Values estimated by a neural network for real and hypothetical materials (not simulated directly)

Formula & Symmetry & Theory & Polaron binding energy for holes [meV] \\
\hline
Sn(OH2)2F2 & C2/m & ML-r2SCAN+rVV10 and r2SCAN & 311 \\
BaGe(BTe3)2 & R-3 & ML-r2SCAN & 15 \\
PrTlTeSe & P21 & ML-r2SCAN & 18 \\
Ga4Co6CO17 & Pna21 & ML-r2SCAN & 180 \\
NaMgH3 & P63/mmc & ML-r2SCAN & 291 \\
SmSc(BO3)2 & R-3 & ML-r2SCAN & 334 \\
AgAl3As2S2 & P-4m2 & ML-r2SCAN & 33 \\
HfTiO4 & C2/c & ML-r2SCAN & 255 \\